These calculated values have been blurred a little, so none is exact

Compound & Case & Method & Defect-pair binding energy for S_Si(+1) + Sn_Si(0) → S_Si–Sn_Si(+1) [eV] \\
\hline
c-Si & substitutional tin on the silicon sublattice beside a sulfur atom occupying a silicon site & approximate HSE06 & 0.14 \\